Li2Al4TaVN8 [P21] was studied in ML-r²SCAN, where its bulk modulus K equals 152 GPa.

Within ML-r²SCAN, AsCuGeSe [Pmn2₁] is found to have a bulk modulus K of 70 GPa.

Within ML-r²SCAN, BrO₁₂Sr₅V₃ [C222] is found to have a bulk modulus K of 70 GPa.

Bi₃Mg₁₀Si₃ [Cm] was studied in ML-r²SCAN, where its bulk modulus K equals 46 GPa.